Provenance: each value below was estimated by a machine-learned model emulating the named method, and none was calculated or measured. Some random noise has been added.

The relaxed separation work obtained with ML-predicted r2SCAN meta-GGA for Be(0001) deposited over 7.2 atoms of Cl per square nanometre on KBr(110) (remark: not checked against measurements) is about 0.0 J m⁻².
The entry for a Fe substitutional on Cu neighboring a Sc substitutional on Cu (FeCu–ScCu) in cuprite (Cu2O) records the ML-predicted HSE06 hybrid DFT association energy for neutral pair from neutral constituents (energy released on pairing) as 1.4 eV.
[ML-predicted r2SCAN meta-GGA] The dopant segregation energy (best interface site relative to the semiconductor interior, negative if the interface is preferred) for Li at an interstitial site at the interface between ScRu and Si(111) (remark: an idealized interface) is -0.69 eV.
The ML-predicted r2SCAN meta-GGA interfacial segregation energy (energy at the preferred interface site, taking the semiconductor interior as zero) for the PtIn2 (relaxed from COD 9009697)/Ge(001) heterointerface hosting an interstitial Al atom (remark: an idealized interface) is -2.7 eV.
For Ga occupying one Si site placed at the Cu2As-on-Si(001) interface (remark: an idealized interface), the dopant segregation energy (positive if the dopant prefers the semiconductor interior to every interface site) expected from ML-predicted r2SCAN meta-GGA is -0.62 eV.
Note that the ML-predicted r²SCAN+rVV10 interfacial work of separation for Ni(111) deposited over O at 1/2 monolayer coverage on Bi2O3(-101) (remark: this method failed a lab check: a work of adhesion's change between two substrates) is 0.58 J m⁻².
With the ML-predicted r2SCAN meta-GGA functional, the relaxed work of separation (impurity left on the energetically preferred surface) for Al(001) in contact with ReB2(10-10) across an interface containing 7.7 atoms/nm² of C (remark: not checked against measurements) works out to 2.7 J m⁻².
